Estimates, from a fitted model

Columns: ML-estimated incompressibility [GPa]; ML-estimated thermal conductivity κ [W/mK]; ML-estimated shear modulus [GPa]; ML-estimated formation energy [eV/atom]; ML-estimated volume per atom [Å³]
Bi0.65Sb1.35Te3 38.5 1.19 19.3 -0.13 32.4
FeMgO$_2$ [C2/m, monoclinic] 157 7.8 80 -2.3 9.86
RbTmBr$_3$ 19.7 7.5 8.7 -2.0 33.7
Ba1.2Sr0.8YCu3O7 112 5.5 64 -2.2 13.08
YTe$_2$ 61 20.9 28.8 -1.3 28.7
In3Se 39.8 16.7 15.3 -0.29 26.2
ReSiB4 265 34.3 180 -0.22 8.84
Cu$_3$Si$_3$Bi$_{10}$Br$_2$O$_{23}$ 69 1.16 32.2 -1.6 14.96
Sm$_2$VO$_4$(PO$_4$) 128 4.57 52 -3.2 13.09
Hf$_2$TiN$_4$ 240 3.82 148 -1.7 10.61
Mn$_{0.8}$Ti$_{0.2}$F$_2$ [P4$_2$/mnm, tetragonal] 88 3.33 31.0 -3.0 12.81
OsSbO3 129 6.6 57 -1.2 12.86
SrBiS$_2$I 33.0 0.62 17.2 -1.2 29.6
LaCuIn5 61 34.3 30.3 -0.36 24.0
Cs(MnSe)$_2$ 23.8 1.35 13.4 -1.0 27.9
Ba2BiReO6 134 1.68 51 -2.3 15.32
Rb$_7$W$_2$Br$_{15}$ 11.8 0.61 5.7 -1.5 35.4
Mo$_5$Au$_2$ 235 25.0 86 0.07 15.97
Mg$_3$Pd$_{10}$Pt$_4$ 176 55 61 -0.38 15.05
AsOF 15.0 2.16 10.9 -1.7 16.55
Pr$_2$Os$_2$O$_7$ 177 3.45 75 -2.4 12.65
InAu 80 63 20.8 -0.25 21.0
Ir$_{1.94}$Zr$_{0.06}$F$_6$ 54 4.71 25.3 -1.4 12.31
CaSn$_2$P$_2$O$_8$ 39.1 1.81 27.8 -2.4 14.62
SmInSb$_2$ 62 13.1 29.2 -0.72 27.8
Zn2KAs3O10 60 2.21 30.8 -1.7 13.67
CsEuMn$_4$As$_4$ 32.5 1.95 22.4 -0.68 24.2
Sr5Ga6O14 [P21/c] 90 3.47 40.8 -2.7 14.70
Sc$_2$InC 100 27.5 58 -0.72 18.06
Ce$_2$Fe$_{12}$P$_7$ 151 3.91 88 -0.70 12.87
Sc0.4Zr0.4F3.6 43.3 3.18 29.3 -3.7 13.76
Cr$_2$Te$_{2.85}$S$_{0.15}$ 46.1 1.62 28.0 -0.41 23.8